Output of a DFT surrogate for materials that may not exist (not simulated directly):

Pd13Te2 (space group C2/m); ML-r2SCAN; reflectivity for light of wavelength 450 nm: 57.0 %
Ba2Ca6RhAg (space group Fm-3m); ML-r2SCAN; reflectivity for light of wavelength 450 nm: 51.3 %